# Estimates from a network trained on simulations for known or invented materials

ML-r2SCAN with HSE06 band edges run on ordered In1.5Ga0.5O3 (space group Ia-3), manganese replacing gallium (remark: further charges may be stable) finished: charge-state transition level (1+/0) referenced to the VBM = 1.89 eV
ML-HSE06 run on AlNbO4 (space group C2/m), Nb vacancy (remark: further charges may be stable) finished: charge-state transition level (1+/0) referenced to the VBM = 1.45 eV
ML-HSE06 run on YBi2TaO7 (space group Imma), vacant oxygen site (remark: further charges may be stable) finished: charge-state transition level (1+/0) referenced to the VBM = 2.78 eV
ML-HSE06 run on TiO2 (space group Pbcn), N on O's site (remark: further charges may be stable) finished: charge-state transition level (1+/0) referenced to the VBM = 1.60 eV
ML-r2SCAN with HSE06 band edges run on ordered In0.5Al0.5N (space group Pna21), tin replacing indium (remark: further charges may be stable) finished: charge-state transition level (1+/0) referenced to the VBM = 2.74 eV
ML-r2SCAN with HSE06 band edges run on Bi2O3 (space group Pccn), Pb on Bi's site (remark: further charges may be stable) finished: charge-state transition level (1+/0) referenced to the VBM = 0.79 eV
ML-HSE06 run on SrTi2O2(PO4)2 (space group P21/c), oxygen self-interstitial (remark: further charges may be stable) finished: charge-state transition level (1+/0) referenced to the VBM = 1.84 eV
ML-r2SCAN+rVV10 with HSE06 band edges run on HgIn4P4S (space group R3m), lanthanum replacing mercury (remark: further charges may be stable) finished: charge-state transition level (1+/0) referenced to the VBM = 1.16 eV
ML-HSE06 run on ordered W0.875Mo0.125S2 (space group P-6m2), vacant tungsten site (remark: further charges may be stable) finished: charge-state transition level (1+/0) referenced to the VBM = 0.01 eV
ML-HSE06 run on TeSe (space group P1), nitrogen replacing selenium (remark: further charges may be stable) finished: charge-state transition level (1+/0) referenced to the VBM = 0.08 eV
ML-DD-RSH-CAM run on Mg2Zn3SeS4 (space group I-4m2), lithium replacing magnesium (remark: further charges may be stable) finished: charge-state transition level (1+/0) referenced to the VBM = 0.47 eV
ML-HSE06 run on Mg2ZnTe3 (space group Cmc21), fluorine replacing tellurium (remark: further charges may be stable) finished: charge-state transition level (1+/0) referenced to the VBM = 1.95 eV
ML-r2SCAN with HSE06 band edges run on ordered Hf0.75Ti0.25O2 (space group P-1), hydrogen interstitial (remark: further charges may be stable) finished: charge-state transition level (1+/0) referenced to the VBM = 3.61 eV
ML-DD-RSH-CAM run on Zn3TeO6 (space group R-3), zinc self-interstitial (remark: further charges may be stable) finished: charge-state transition level (1+/0) referenced to the VBM = 4.69 eV
ML-r2SCAN with HSE06 band edges run on Cu2AuF6 (space group C2/c), vacant fluorine site (remark: further charges may be stable) finished: charge-state transition level (1+/0) referenced to the VBM = 1.45 eV
ML-HSE06 run on AlIn9Ga2N12 (space group P-1), arsenic replacing indium (remark: further charges may be stable) finished: charge-state transition level (1+/0) referenced to the VBM = 1.30 eV
ML-HSE06 run on Rb2BePo2 (space group Ibam), barium replacing rubidium (remark: further charges may be stable) finished: charge-state transition level (1+/0) referenced to the VBM = 2.18 eV
ML-HSE06 run on Bi2AuF12 (space group P-1), vacant bismuth site (remark: further charges may be stable) finished: charge-state transition level (1+/0) referenced to the VBM = 0.89 eV
ML-r2SCAN with HSE06 band edges run on MgMoO4 (space group Cmcm), vacant oxygen site (remark: further charges may be stable) finished: charge-state transition level (1+/0) referenced to the VBM = 3.53 eV
ML-r2SCAN with HSE06 band edges run on Ba3DyRu2O9 (space group P63/mmc), dysprosium on the barium site (remark: further charges may be stable; 4f levels left out) finished: charge-state transition level (1+/0) referenced to the VBM = 1.61 eV
ML-r2SCAN+rVV10 with HSE06 band edges run on BeSiAs2 (space group P-42c), silicon self-interstitial (remark: further charges may be stable) finished: charge-state transition level (1+/0) referenced to the VBM = 0.89 eV
ML-r2SCAN+rVV10 with HSE06 band edges run on NiInCr4Se8 (space group F-43m), arsenic replacing chromium (remark: further charges may be stable) finished: charge-state transition level (1+/0) referenced to the VBM = 0.53 eV
ML-r2SCAN+rVV10 with HSE06 band edges run on SrMg2Bi2 (space group P-3m1), nitrogen replacing bismuth (remark: further charges may be stable) finished: charge-state transition level (1+/0) referenced to the VBM = 0.01 eV
ML-HSE06 run on Ca3Mg2As2S2 (space group C2/m), indium replacing arsenic (remark: further charges may be stable) finished: charge-state transition level (1+/0) referenced to the VBM = 0.53 eV